Machine-learning estimates, not calculations

estimated r²SCAN+rVV10 run on Ni3Se2(10-11)/Ba3TiS5(001) stack (remark: this method failed a lab check: work of separation) finished: work of separation = 0.86 J/m²
estimated r²SCAN+rVV10 run on RbI(100)/cubic ZnS(110) stack finished: work of separation = 0.27 J/m²
estimated r²SCAN+rVV10 run on WSi2(001)/MgAu(111) stack finished: work of separation = 2.3 J/m²
estimated r²SCAN+rVV10 run on Ba2Nb5O9(001)/SrCaSi(001) stack (remark: this method failed a lab check: work of separation) finished: work of separation = 1.61 J/m²
estimated r²SCAN+rVV10 run on cubic C(110)/BaZrO3(110) stack finished: work of separation = 2.15 J/m²
estimated r²SCAN+rVV10 run on ZrB2(11-20)/LuIr2(100) stack finished: work of separation = 4.42 J/m²
estimated r²SCAN+rVV10 run on P63mc ZnO(11-20) on Cmc21 K2Se3(010) finished: work of separation = 0.82 J/m²
estimated r²SCAN+rVV10 run on MgAu(110)/ZrSi2(010) stack finished: work of separation = 2.2 J/m²
estimated r²SCAN+rVV10 run on Ni2B(101)/TiSi2(001) [Fddd] stack finished: work of separation = 4.03 J/m²
estimated r²SCAN+rVV10 run on Pbcn W2C(101) on Fm-3m ThN(111) finished: work of separation = 3.93 J/m²
estimated r²SCAN+rVV10 run on ZrC(100)/Sr2TiO4(110) stack (remark: this method failed a lab check: work of separation) finished: work of separation = 1.5 J/m²
estimated r²SCAN+rVV10 run on interface between Cd(0001) and W2C(111) (remark: this method has passed no lab check, and failed one on pairs that react) finished: work of separation = 2.24 J/m²